# Surrogate-model predictions (not calculations)

With ML-r2SCAN+rVV10 with HSE06 band edges, we obtain for P4/nmm PbClF(001) on Fm-3m PbSe(100) a hole barrier from PbClF into PbSe of -3.43 eV.
With ML-r2SCAN+rVV10 with HSE06 band edges, we obtain for Fm-3m Na2Se(110) on Cmce KO(110), fit 2 a hole barrier from Na2Se into KO of -0.22 eV.
Calculations on a film of tetragonal HfO2(001) on CuAlSe2(101) with ML-r2SCAN+rVV10 with HSE06 band edges yield a hole barrier from HfO2 into CuAlSe2 of -3.79 eV.
With ML-r2SCAN+rVV10 with HSE06 band edges, we obtain for a film of hexagonal Si3N4(10-10) on cubic ZnS(100) a hole barrier from Si3N4 into ZnS of -0.34 eV.
With ML-r2SCAN+rVV10 with HSE06 band edges, we obtain for a film of InGaN2(010) [wurtzite (10-10)] on monoclinic TiO2(11-1) a hole barrier from InGaN2 into TiO2 of 1.50 eV.
With ML-r2SCAN+rVV10 with HSE06 band edges, we obtain for a film of Cu2GeS3(010) on CuInS2(110) a hole barrier from Cu2GeS3 into CuInS2 of 0.44 eV.
With ML-r2SCAN+rVV10 with HSE06 band edges, we obtain for R-3c AlF3(10-14) on P63/mmc WSe2(0001), fit 2 a hole barrier from AlF3 into WSe2 of -7.25 eV.
Calculations on P21/c LaTaO4(001) on P42/mnm TiO2(100) with ML-r2SCAN+rVV10 with HSE06 band edges yield a hole barrier from LaTaO4 into TiO2 of -0.26 eV.
Calculations on a film of RbTmO2(0001) on CaCO3(21-34) with ML-r2SCAN+rVV10 with HSE06 band edges (remark: 4f levels left out) yield a hole barrier from RbTmO2 into CaCO3 of 5.21 eV.
With ML-r2SCAN+rVV10 with HSE06 band edges, we obtain for P63/mmc BN(0001) on Pmn21 Ag3PS4(100) a hole barrier from BN into Ag3PS4 of -0.84 eV.
With ML-r2SCAN+rVV10 with HSE06 band edges, we obtain for a film of As2O5(100) on Si(100), coincidence cell 2 a hole barrier from As2O5 into Si of -3.30 eV.
With ML-r2SCAN+rVV10 with HSE06 band edges, we obtain for a film of ZrSiO4(100) on GaP(110), coincidence cell 3 a hole barrier from ZrSiO4 into GaP of -3.63 eV.
With ML-r2SCAN+rVV10 with HSE06 band edges, we obtain for F-43m ZnS(110) on Pm-3m SrZrO3(110) a hole barrier from ZnS into SrZrO3 of 1.61 eV.
Calculations on a film of CdCN2(01-12) on Cu3NbS4(100), coincidence cell 2 with ML-r2SCAN+rVV10 with HSE06 band edges yield a hole barrier from CdCN2 into Cu3NbS4 of 0.00 eV.
With ML-r2SCAN+rVV10 with HSE06 band edges, we obtain for P-4m2 InGaP2(100) [zincblende (110)] on P212121 GeF2(011), fit 2 a hole barrier from InGaP2 into GeF2 of 1.78 eV.
Calculations on R-3c AlF3(01-12) on I4/mmm K2HgO2(001) with ML-r2SCAN+rVV10 with HSE06 band edges yield a hole barrier from AlF3 into K2HgO2 of -7.14 eV.
With ML-r2SCAN+rVV10 with HSE06 band edges, we obtain for a film of Ge(100) on OsSb2(101) a hole barrier from Ge into OsSb2 of 0.38 eV.
With ML-r2SCAN+rVV10 with HSE06 band edges, we obtain for a film of KCl(100) on Ta3N5(001) a hole barrier from KCl into Ta3N5 of -2.75 eV.
Calculations on P63/mmc MoSe2(0001) on R-3m KTbS2(0001) with ML-r2SCAN+rVV10 with HSE06 band edges (remark: 4f levels left out) yield a hole barrier from MoSe2 into KTbS2 of -0.82 eV.
Calculations on a film of KYS2(10-14) on monoclinic Al2O3(100) with ML-r2SCAN+rVV10 with HSE06 band edges yield a hole barrier from KYS2 into Al2O3 of 2.23 eV.
Calculations on a film of La2Si2O7(011) on monoclinic BiVO4(010) with ML-r2SCAN+rVV10 with HSE06 band edges yield a hole barrier from La2Si2O7 into BiVO4 of 0.06 eV.
With ML-r2SCAN+rVV10 with HSE06 band edges, we obtain for a film of LaInO3(001) on SiGe(110) a hole barrier from LaInO3 into SiGe of -3.23 eV.
Calculations on a film of MnF2(110) on CdSnAs2(110), coincidence cell 3 with ML-r2SCAN+rVV10 with HSE06 band edges yield a hole barrier from MnF2 into CdSnAs2 of -2.06 eV.
Calculations on a film of BaZnOS(010) on tetragonal GeO2(110) with ML-r2SCAN+rVV10 with HSE06 band edges yield a hole barrier from BaZnOS into GeO2 of 1.97 eV.